Estimates for ideal, clean interfaces

| crystal | functional | remark | work of interfacial separation [J/m2] |
|---|---|---|---|
| P63/mmc Sr(10-10) on R-3m KPrS2(0001) | ML-r2SCAN+rVV10 | this method failed a lab check: work of separation | 0.59 |
| F-43m SiC(111)B on Fm-3m PrN(100) | ML-r2SCAN+rVV10 | - | 2.37 |
| film of bcc V(100) on cubic PbS(100) | ML-r2SCAN+rVV10 | this method failed a lab check: work of separation | 3.35 |
| film of orthorhombic YSi(010) on L10 NbIr(101) | ML-r2SCAN+rVV10 | - | 2.58 |
| film of α-V2C(110) on A15 Nb3Au(100) | ML-r2SCAN+rVV10 | - | 4.74 |
| film of fcc Au(111) on orthorhombic Ge2ON2(100) | ML-r2SCAN+rVV10 | this method failed a lab check: work of separation | 1.79 |
| film of trigonal Ta2C(10-10) on cubic ZrC(100) | ML-r2SCAN+rVV10 | - | 3.6 |
| film of hexagonal WN(10-12) on rhombohedral Bi2GeTe4(0001) | ML-r2SCAN+rVV10 | this method failed a lab check: work of separation | 1.71 |
| Pm-3m VIr3(110) on I4/m Hf5Te4(100) | ML-r2SCAN+rVV10 | - | 3.65 |
| film of cubic V3Sb(110) on tetragonal ZrO2(001) | ML-r2SCAN+rVV10 | this method failed a lab check: work of separation | 2.71 |
| film of tetragonal LiOH(001) on orthorhombic Sr2SnS4(010) | ML-r2SCAN+rVV10 | - | 0.47 |
| film of orthorhombic ZrSi(010) on tetragonal TiAl3(001) | ML-r2SCAN+rVV10 | - | 4.13 |
| film of fcc Pd(110) on cubic YN(100) | ML-r2SCAN+rVV10 | this method failed a lab check: work of separation | 2.24 |
| P63/mcm Y5Ge3(10-10) on P213 FeSi(110) | ML-r2SCAN+rVV10 | this method failed a lab check: work of separation | 3.27 |
| P-6m2 WN(10-10) on Immm Ti3B4(001) | ML-r2SCAN+rVV10 | - | 3.32 |
| film of trigonal NiTe2(0001) on cubic Ir(111) | ML-r2SCAN+rVV10 | - | 2.16 |